Surrogate-model predictions

We ran surrogate r²SCAN+rVV10 on β-ThCl<sub>4</sub>(100) grown on hexagonal CaP(10-10) and found that its work of separation W<sub>sep</sub> is 0.7 J m⁻².

We ran surrogate r²SCAN+rVV10 on P63/mmc Dy(10-10) on R-3 CaSnO3(01-12) (remark: this method failed a lab check: work of separation) and found that its work of separation W<sub>sep</sub> is 2.9 J m⁻².

When monoclinic Nb<sub>2</sub>Se<sub>3</sub>(10-1) grown on fcc Co(110) is calculated with surrogate r²SCAN+rVV10, the work of separation W<sub>sep</sub> is 1.8 J m⁻².

When oP<sub>10</sub>-CrB<sub>4</sub>(001) grown on hcp Lu(0001) is calculated with surrogate r²SCAN+rVV10, the work of separation W<sub>sep</sub> is 4.1 J m⁻².

When chalcopyrite CaGeN<sub>2</sub>(110) grown on monoclinic LaNbO<sub>4</sub>(22-1) is calculated with surrogate r²SCAN+rVV10, the work of separation W<sub>sep</sub> is 1.9 J m⁻².

When cubic KZnF<sub>3</sub>(110) grown on rhombohedral CdCN<sub>2</sub>(11-20) is calculated with surrogate r²SCAN+rVV10, the work of separation W<sub>sep</sub> is 0.8 J m⁻².

When Cmcm Zr3AlN(001) on Immm Li2PdO2(011) is calculated with surrogate r²SCAN+rVV10 (remark: this method failed a lab check: work of separation), the work of separation W<sub>sep</sub> is 1.9 J m⁻².

We ran surrogate r²SCAN+rVV10 on Pnma Nb2C(100) on R-3m RbLuS2(10-11) (remark: this method failed a lab check: work of separation) and found that its work of separation W<sub>sep</sub> is 1.3 J m⁻².

When cubic ScPd<sub>3</sub>(100) grown on orthorhombic V<sub>3</sub>B<sub>4</sub>(110) is calculated with surrogate r²SCAN+rVV10, the work of separation W<sub>sep</sub> is 3.6 J m⁻².

We ran surrogate r²SCAN+rVV10 on monoclinic HfTe<sub>3</sub>(001) grown on tetragonal Bi<sub>2</sub>O<sub>2</sub>Se(103) (remark: this method failed a lab check: work of separation) and found that its work of separation W<sub>sep</sub> is 0.4 J m⁻².

We ran surrogate r²SCAN+rVV10 on TiSi<sub>2</sub>(010) [Cmcm] grown on tetragonal SrMoO<sub>4</sub>(001) (remark: this method failed a lab check: work of separation) and found that its work of separation W<sub>sep</sub> is 1.1 J m⁻².

When rhombohedral Bi<sub>2</sub>Te<sub>3</sub>(0001) grown on cubic CdF<sub>2</sub>(111) is calculated with surrogate r²SCAN+rVV10, the work of separation W<sub>sep</sub> is 0.3 J m⁻².